Surrogate-model predictions

- Si2N2O (space group Cmc21, orthorhombic), Nb_{Si}-V_{Si} complex: ML-predicted HSE06 (remark: shallow levels aren't counted) transition level ε(0/+1) measured from the VBM 1.76 eV
- c-Si, As_{Si}-Cr_{i} complex: ML-estimated HSE06 pairing energy (energy released on pairing) for Fermi level at the conduction band minimum 0.16 eV